Estimates for ideal, clean interfaces

tetragonal Ga2AsP(100) [zincblende (110)] with a tetragonal Sr3Ti2O7(001) overlayer
functional: ML-predicted r²SCAN+rVV10
work per unit area to separate the interface into two free surfaces: 0.88 J/m²

tetragonal SrWO4(001) with a cubic Ta(110) overlayer
functional: ML-predicted r²SCAN+rVV10
remark: this method failed a lab check: work of separation
work per unit area to separate the interface into two free surfaces: 1.82 J/m²